a Ba$_2$Zn$_2$Al(013) slab (space group Immm) was studied in ML-DFT-r2SCAN, where its work function equals 2.5 eV.